Surrogate-model predictions for known or invented materials (not first-principles results)

Calculations on Co₄NbPt [P4₂mc, no. 105] with ML-DFT (r2SCAN) yield a highest plasma frequency ω_p in any direction of 3.7 eV. Calculations on CHf₃P [Cmcm, no. 63] with ML-DFT (r2SCAN) yield a K/G of 1.6. Calculations on Cu₈Nb₃Zr [R3m, no. 160] with ML-DFT (r2SCAN) yield a dip reflectance of 54 %. Calculations on Sr3Y2WO9 [P-3m1] with ML-DFT (r2SCAN) yield a characteristic Debye temperature Θ of 450 K.